At the ML-r2SCAN and r2SCAN+rVV10 level, orthorhombic Ag1 K2 O4 Ta1 (space group Fddd, orthorhombic) shows a static dielectric constant κ of 8.

At the ML-r²SCAN level, a cubic Ba2 O6 Sc1 Ta1(210) slab (space group Fm-3m, cubic) shows a surface energy σ of 1.4 J/m².

At the ML-r2SCAN+rVV10 level, rhombohedral Cd1 Ga15 Hg7 In1 O32 (space group R3m, rhombohedral) shows a bulk elastic modulus of 175 GPa.

According to ML-HSE06, rhombohedral B2 Ga1 O9 Rh3 (space group R-3c, rhombohedral) has a predicted energy band gap of 3.3 eV.

At the ML-r²SCAN level, V6FeMoO12 (space group P-42m) shows a shear modulus G of 73 GPa.

According to ML-r²SCAN, cubic In1 Te3 (space group Pm-3m, cubic) has a formation energy from the elements of -0.1 eV per atom.

At the ML-r2SCAN with HSE06 band edges level, the La$_\text{Sr}$ defect in monoclinic Al4 O15 Sr6 Y2 (space group C2, monoclinic) (in the growth that favours it most) (remark: further charges may be stable) shows a defect formation energy with E$_{F}$ halfway between the VBM and CBM of -1.2 eV.

According to ML-r²SCAN, cubic Bi1 Ga8 N7 (space group F-43m, cubic) has a mean linear CTE at 300 K of 6 ×10⁻⁶ K⁻¹.

At the ML-r2SCAN+rVV10 level, amorphous Al$_{0.55}$Sr$_{0.26}$H$_{0.19}$ (2.571 g/cm3) (remark: a learned potential made the glass) shows a formation energy relative to the pure elements of -0.1 eV per atom.

At the ML-r2SCAN+rVV10 level, bilayer TiTeS (remark: this method failed a lab check) shows an interfacial work of separation of 0.32 J/m².

According to ML-r2SCAN+rVV10, monoclinic Pd4 Sn1 Te1 (space group P2$_{1}$/m, monoclinic) has a formation energy from the elements of -0.4 eV per atom.

At the ML-r²SCAN level, Ti3WO6(PO4)2 (space group P1) shows a bulk elastic modulus of 112 GPa.

At the ML-r2SCAN with HSE06 band edges level, the Se$_\text{As}$ defect in triclinic Ag2 As1 O6 V1 (space group P-1, triclinic) (remark: further charges may be stable) shows a (+/0) charge transition level above the VBM of 1.9 eV.

At the ML-HSE06 level, triclinic Ga3 Pt3 S13 Sc8 Se4 (space group P-1, triclinic) shows a predicted energy band gap of 0.3 eV.

At the ML-r²SCAN level, dilute-limit Sr incorporation in bcc niobium metal shows a solution enthalpy referenced to the pure solute element of 3.4 eV.

According to ML-r2SCAN+rVV10 with HSE06 band edges, hexagonal ZnO (0001)B covered by tetragonal NiF$_{2}$ (100), lattice match 2 has a VBM of the film relative to the substrate of -0.8 eV.